Output of a DFT surrogate for known or invented materials:

ML-r2SCAN+rVV10 run on stack of two FeVS3 monolayers (remark: this method failed a lab check) finished: work of separation = 0.344 J m-2
ML-DFT (r2SCAN) run on cesium radium niobium oxide CsRa2Nb3O10 [P4/mbm] finished: bulk modulus B = 88 GPa
ML-r2SCAN+rVV10 run on HfSi2(101)/Pt(001) interface (remark: this method failed a lab check) finished: work of separation = 4.88 J m-2
an ML model of a dielectric-dependent hybrid+SOC run on junction between PbTiO3 and K0.5Ag0.5Ta0.75Sb0.25O3 on a (001) GdInO3 substrate (remark: this method failed a lab check) finished: E_c(second layer) - E_c(first layer) = 0.40 eV
ML-DFT (r2SCAN) run on BaMg2CrAgS5 [Cmcm] finished: electronic dielectric constant = 6.73
ML-DFT (r2SCAN) run on La-Au-Ga compound La2Au3Ga2 [Cmcm] finished: ω_p = 3.07 eV
ML-DFT (r2SCAN) run on Ta2FeIr3 [P-3], (01-12) surface finished: work function φ = 4.70 eV
ML-r2SCAN, from the Fermi surface run on Mg2Ni3Pt2 [P-1] finished: mean plasma frequency = 3.85 eV
ML-DFT (r2SCAN) run on amorphous 70.3GeO2·21.6TiO2·8.1La2O3 (remark: a learned potential made the glass) finished: ε(0) = 11.7
ML-DD-RSH-CAM run on CdC7H2O6·3H2O [P1], F atom occupying an O lattice site (remark: further charges may be stable) finished: (+/0) charge transition level above the VBM = 4.06 eV
ML-r2SCAN+rVV10 run on a-Zn0.49Sr0.33Ga0.18O0.307N0.522 (remark: a learned potential made the glass) finished: ρ = 5.04 g/cm^3
ML-DFT (r2SCAN) run on YBi(GaO3)2 [R-3] finished: electronic dielectric constant = 4.73
ML-DFT (r2SCAN) run on magnesium nitride Mg5N6 [R-3c], (10-10) facet finished: surface energy σ = 1.12 J m-2
ML-DFT (r2SCAN) run on CsRbSi2Bi2S8 [R-3m] finished: CBM effective mass = 0.53 mₑ
ML-DFT (PBEsol) run on Sc4GeSbSe2 [P4/nmm] finished: resistivity ρ at 300 K = 22.2 uOhm cm
ML-DFT (r2SCAN) run on strontium beryllium oxide Sr4BeO5 [Cc] finished: predicted electronic band gap = 3.69 eV
ML-HSE06+SOC run on junction between In0.5625Ga0.4375P and In0.3125Al0.6875As0.8125Sb0.1875 on a (110) Ge substrate (remark: this method failed a lab check) finished: E_c(second layer) - E_c(first layer) = -0.08 eV
ML-DD-RSH-CAM run on silver zinc gallium oxide AgZn2GaO4 [I-42m], F atom occupying an O lattice site (remark: further charges may be stable) finished: (+/0) charge transition level above the VBM = 2.56 eV
ML-r2SCAN+rVV10 run on a-Ge3Si7Te82Se8 (remark: a learned potential made the glass) finished: ΔE_form = 0.07 eV atom⁻¹
ML-r2SCAN with HSE06 band edges run on aluminum vanadium oxide AlV3O9 [C2/c], interstitial H atom (remark: further charges may be stable) finished: (+/0) charge transition level above the VBM = 2.73 eV
ML-HSE06+SOC run on junction between Al0.375Ga0.625As0.0625Sb0.9375 and AlAs0.0625Sb0.9375 on a (110) GaSb substrate (remark: this method failed a lab check) finished: E_c(second layer) - E_c(first layer) = 0.19 eV
ML-r2SCAN+rVV10, averaged at 300 K run on Tm2Te4SO14 [P-1] finished: average hole effective mass = 5.8 mₑ
ML-r2SCAN+rVV10 with HSE06 band edges run on KBr(100) [Fm-3m]/InGaO3(0001) [P6_3/mmc] heterointerface finished: E_v(film) - E_v(substrate) = 0.64 eV
ML-DFT (r2SCAN) run on rubidium silver copper phosphide RbAg2Cu3P2 [R-3m] finished: CBM effective mass = 0.269 mₑ
ML-r2SCAN+rVV10 run on Zn3Sb2As4 [P2_1] finished: r2SCAN-BTE orientationally averaged lattice thermal conductivity at 300 K in the isotopically pure limit = 5.1 W/m·K
ML-DFT (r2SCAN) run on crystalline Pt3Mo deposited on Al2O3 (remark: a learned potential made the glass) finished: unrelaxed work of separation = 1.89 J m-2
ML-r2SCAN+U run on Ga2Cr3O12 [P-1], (01-1) surface finished: ionisation energy = 8.42 eV
ML-hybrid DFT (HSE06) run on C19H16N2O2S [P-1] (remark: without LO-TO splitting) finished: ω_max(Γ) = 3193 cm⁻¹
ML-DFT (PBEsol) run on hafnium niobium carbide Hf3Nb6C8 [P-31m] finished: resistivity ρ at 300 K = 27.2 uOhm cm
ML-r2SCAN+rVV10 run on Zr-terminated ZrB2(0001)/Nb(110) interface (remark: this method failed a lab check) finished: work of separation = 4.26 J m-2
ML-r2SCAN+rVV10 run on strontium gallium nitride Sr3Ga2N4 [Pnna] finished: enthalpy of formation = -0.83 eV atom⁻¹
ML-DFT (r2SCAN) run on a-As65Se35 (remark: a learned potential made the glass) finished: ε(0) = 12.7